Estimates for ideal, clean interfaces

ML-r²SCAN+rVV10 predicts that La3TaO7(001) on GdGaO3(001) has an ideal work of separation (W_sep) of 1.96 J m⁻². ML-r²SCAN+rVV10 predicts that In(110) on ZrW2(100) has an ideal work of separation (W_sep) of 3.37 J m⁻². ML-r²SCAN+rVV10 gives TbMg(110) on NbRh3(100) an ideal work of separation (W_sep) of 4.1 J m⁻². ML-r²SCAN+rVV10 predicts that HoAs(100) on CuBr(111)A (remark: this method failed a lab check: work of separation) has an ideal work of separation (W_sep) of 0.88 J m⁻². ML-r²SCAN+rVV10 gives LiZn(111) on K2SiF6(111) (remark: this method failed a lab check: work of separation) an ideal work of separation (W_sep) of 0.44 J m⁻². ML-r²SCAN+rVV10 predicts that FePt(101) on CaCl2(110) (remark: this method failed a lab check: work of separation) has an ideal work of separation (W_sep) of 0.61 J m⁻². ML-r²SCAN+rVV10 gives Cs(110) on AgCoO2(10-10) (remark: this method failed a lab check: work of separation) an ideal work of separation (W_sep) of 0.88 J m⁻². ML-r²SCAN+rVV10 predicts that the MoSi-ended Mo3Si(001)/CuAu(101) interface (remark: this method has passed no lab check, and failed one on pairs that react) has a separation work of 3.17 J m⁻².